Formula & Space group & Case & Method & Remark & Formation energy with the Fermi level at midgap [eV] \\
\hline
LiNbO$_{2}$ & R3m, No. 160 & chlorine at the oxygen position, defect formation energy minimized over growth conditions & ML-r2SCAN with HSE06 band edges & further charges may be stable & 3.4 \\